Estimates, from a fitted model

compound | ML-estimated band gap [eV]
Ce2CBrN3 2.6
YAs$_{2}$BiO$_{8}$ 3.8
Na$_{4}$GeTe$_{4}$ 1.5
LiCd$_{4}$As$_{3}$ 0.30
K3In0.5Ga2.5Ge7S20 3.2
Yb2SBr2O11 3.7
Co$_{4}$Bi$_{2}$O$_{9}$ 1.1
Ba$_{2}$Fe$_{2}$Ge$_{2}$O$_{9}$ 2.8
Ge$_{0.32}$Sn$_{0.68}$O 1.3
Sn$_{0.67}$Al$_{0.33}$O$_{2}$ 4.3
GaSe0.08Te0.92 1.6
Li2Cd0.92GeMn0.08S4 3.0
CrLi$_{6}$O$_{6}$ 2.5
Sc$_{2}$BeAl$_{2}$SiSb$_{6}$ 0.54
AlSiS3 3.4
RbYAgSe$_{3}$ 1.9